Estimated by a model fitted to DFT

## ZnSe, -3 state of Ti_Zn–V_Zn pair, zinc-blende
ML-r2SCAN results
kinetic barrier to long-range diffusion: 1.48 eV

## zinc-blende GaAs (F-43m), Si on the As sublattice next to a single Mo atom replacing Ga
ML-estimated HSE06 results
binding energy of the pair in charge state -1: 0.19 eV

## HfZrO4 (Pc), Na_Zr substitutional defect adjacent to Sc substituting for Zr, an ordered alloy
surrogate HSE06 results
remark: shallow levels aren't counted
transition level below conduction band (0/-1): 4.57 eV

## cubic In2O3, nearest-neighbor pair of Ti on the In site and S in place of one O atom
ML-predicted HSE06 results
fixed-charge binding energy for S_O(+6) + Ti_In(+1) → S_O–Ti_In(+7): -0.92 eV